crystal; symmetry; functional; daylight through a 10 nm film [%]
Ir₃Co intermetallic; P4/mmm, #123; ML-r²SCAN; 10
Rh₂LaZn₂Si₂ (rhodium lanthanum zinc silicide); R3̄m, #166; ML-r²SCAN+rVV10; 36
Nb₃Ag₅ intermetallic; P4/mmm, #123; ML-r²SCAN; 23
NiTl2Ge2; C2/m; ML-r²SCAN; 17
Mg4TiCuNiIr2Pd3; Amm2; ML-r²SCAN; 22
LiNbRh₂ intermetallic; I4/mmm, #139; ML-r²SCAN; 17
LaMnGa4; Pmm2; ML-r²SCAN; 18
Y₂Mg₆Ge₃ (yttrium magnesium germanide); P6̄2m, #189; ML-r²SCAN; 16
YMgRh4Zn2; P4/mmm; ML-r²SCAN; 27
La5Ga2; I4/mmm; ML-r²SCAN; 18
Zn₅GaGe (zinc gallium germanide); P4/mmm, #123; ML-r²SCAN; 11
La₂Ni₂Cu intermetallic; Cmcm, #63; ML-r²SCAN; 22